Formula & Space group & Case & Method & Activation barrier for hopping [eV] \\
\hline
GeSe (germanium selenide) & Pnma & germanium vacancy diffusion, ion charge: 2, path: the easiest & ML-HSE06 on a learned potential's paths & 0.89 \\
MgCd7Te8 & F-43m & Cd migration by the interstitial mechanism, charge: 2, path: the easiest & ML-r²SCAN+rVV10 on a learned potential's paths & 0.51 \\
Mg2(TeO3)I2 & Pccn & Mg migration by the vacancy mechanism, charge: 2, path: the easiest & ML-r²SCAN+rVV10 on a learned potential's paths & 1.04 \\
HfTh$_{2}$GeO$_{8}$ & P-1 & oxygen vacancy diffusion, ion charge: -2, path: the easiest & ML-r²SCAN on a learned potential's paths & 0.64 \\
calcium ferrite-type strontium scandate & - & oxygen vacancy diffusion, ion charge: -2, path: the easiest & ML-HSE06 on a learned potential's paths & 0.71 \\
Ti3NbB2 & R-3m & Ti migration by the vacancy mechanism, path: the easiest & ML-r²SCAN on a learned potential's paths & 1.64 \\
SrTa2O6 & Pnma & Sr migration by the interstitial mechanism, charge: 2, path: the easiest & ML-r²SCAN on a learned potential's paths & 3.77 \\
ZnInO4 & P2/c & Zn migration by the interstitial mechanism, charge: 2, path: the easiest & ML-r²SCAN on a learned potential's paths & 0.55 \\